Surrogate-model predictions

* film of ScAl₃ (111) [Pm-3m] on VTc (100) [Pm-3m]: ML-estimated r²SCAN+rVV10 ideal work of separation 4.4 J/m^2
* film of YSi (010) [Cmcm] on MgI₂ (01-11) [P-3m1]: ML-estimated r²SCAN+rVV10 (remark: this method failed a lab check: work of separation) ideal work of separation 0.78 J/m^2
* Fm-3m PbSe(100) on Fm-3m NiO(100): ML-estimated r²SCAN+rVV10 ideal work of separation 0.77 J/m^2
* I4/mmm K2HgO2(001) on Cmc21 Gd3GaO6(110): ML-estimated r²SCAN+rVV10 ideal work of separation 0.87 J/m^2
* film of Pd₂B (101) [Pnnm] on Sr₂Nb₂O₇ (010) [Cmc2₁]: ML-estimated r²SCAN+rVV10 (remark: this method failed a lab check: work of separation) ideal work of separation 0.64 J/m^2
* film of Al (100) [Fm-3m] on GaAs (110) [F-43m]: ML-estimated r²SCAN+rVV10 (remark: this method failed a lab check: work of separation) ideal work of separation 1.14 J/m^2
* film of Ru (10-10) [P6₃/mmc] on GeF₂ (011) [P2₁2₁2₁]: ML-estimated r²SCAN+rVV10 (remark: this method failed a lab check: work of separation) ideal work of separation 1.42 J/m^2
* P-3m1 TiTe2(0001) on P-3m1 Ba5Nb4O15(0001): ML-estimated r²SCAN+rVV10 (remark: this method failed a lab check: work of separation) ideal work of separation 0.34 J/m^2
* film of SrCaSn (001) [Pnma] on B (10-11) [R-3m]: ML-estimated r²SCAN+rVV10 ideal work of separation 2.25 J/m^2
* film of Sr₃SnO (100) [Pm-3m] on Ba₃GeO (010) [Pnma]: ML-estimated r²SCAN+rVV10 (remark: this method failed a lab check: work of separation) ideal work of separation 0.99 J/m^2
* film of CsF (100) [Fm-3m] on XeF₂ (101) [I4/mmm]: ML-estimated r²SCAN+rVV10 ideal work of separation 0.27 J/m^2
* film of YH₂ (110) [Fm-3m] on TiO₂ (101) [I4₁/amd]: ML-estimated r²SCAN+rVV10 (remark: this method failed a lab check: work of separation) ideal work of separation 1.83 J/m^2
* film of Nb₃Au (100) [Pm-3n] on Sr (10-10) [P6₃/mmc]: ML-estimated r²SCAN+rVV10 ideal work of separation 2.15 J/m^2
* film of In (001) [I4/mmm] on Ca₂Sn (001) [Pnma]: ML-estimated r²SCAN+rVV10 (remark: this method failed a lab check: work of separation) ideal work of separation 1.15 J/m^2
* P63/mmc Ti2AlC(0001) on I4/mmm Ba2HfS4(001): ML-estimated r²SCAN+rVV10 (remark: this method failed a lab check: work of separation) ideal work of separation 1.76 J/m^2
* R3m NiS(11-20) on R-3c LaAlO3(01-12): ML-estimated r²SCAN+rVV10 (remark: this method failed a lab check: work of separation) ideal work of separation 1.14 J/m^2